# Output of a DFT surrogate for known or invented materials (not simulated directly)

compound & symmetry & functional & lowest-energy plasmon [eV] \\
\hline
In₄Pd₂Zr₃ & P31m & ML-r²SCAN & 13.3 \\
InLaZn₂ & I4/mmm & ML-r2SCAN+rVV10 & 12.3 \\
Pd₂Zn₁₃ & C2/m & ML-r²SCAN & 12.7 \\
LaPtIn4 & Imm2 & ML-r²SCAN & 12.0 \\
Ca₂Pd₃RhZn₄ & P4̄m2 & ML-r²SCAN & 10.3 \\
BaMoSn₂ & Cmcm & ML-r²SCAN & 11.9 \\
Hf4Cu3P8 & P-4m2 & ML-r²SCAN & 20.1 \\
Ge₂NiRhY & I4̄m2 & ML-r²SCAN & 16.3 \\